Output of a DFT surrogate for materials that may not exist (not calculations)

When NiLa2SiO (space group P4/mmm) is calculated with ML-r2SCAN, the magnetic moment per atom is 0.001 μ_B/atom. When ZnCuBSe3 (space group P2_1) is calculated with ML-HSEsol, the magnetic moment per atom is 0.000 μ_B/atom. We ran ML-r2SCAN+rVV10 on Ba3AlAs (space group P2_1/m) and found that its magnetic moment per atom is 0.042 μ_B/atom. We ran ML-r2SCAN on ordered K0.5Na0.5RuO4 (space group C2/m) and found that its magnetic moment per atom is 0.096 μ_B/atom. When BeSb3O7 (space group Pnma) is calculated with ML-r2SCAN, the magnetic moment per atom is 0.000 μ_B/atom. We ran ML-r2SCAN on Sr2ZrAl3 (space group P4/mmm) and found that its magnetic moment per atom is 0.000 μ_B/atom. When SrMgInSnSb (space group P3m1) is calculated with ML-r2SCANh, the magnetic moment per atom is 0.000 μ_B/atom. When NaCuZrS3 (space group Cmcm) is calculated with ML-r2SCAN, the magnetic moment per atom is 0.000 μ_B/atom. When RbNb5N6 (space group P-4m2) is calculated with ML-r2SCAN, the magnetic moment per atom is 0.000 μ_B/atom. We ran ML-PBEsol on Cr9InSn2 (space group P-3c1) and found that its magnetic moment per atom is 0.001 μ_B/atom. We ran ML-r2SCAN on Hf2RuGe (space group Ama2) and found that its magnetic moment per atom is 0.000 μ_B/atom. We ran ML-HSE06 on Ca3Sr2Si2N6 (space group C2/m) and found that its magnetic moment per atom is 0.000 μ_B/atom. We ran ML-PBEsol on TeBi3 (space group P-4m2) and found that its magnetic moment per atom is 0.000 μ_B/atom. We ran ML-r2SCAN on Zr2Ni3Ge (space group P6_3/mmc) and found that its magnetic moment per atom is 0.028 μ_B/atom. We ran ML-r2SCAN on VScZnAl (space group P4mm) and found that its magnetic moment per atom is 0.001 μ_B/atom. We ran ML-r2SCAN on GePd7C8 (space group Pmm2) and found that its magnetic moment per atom is 0.000 μ_B/atom.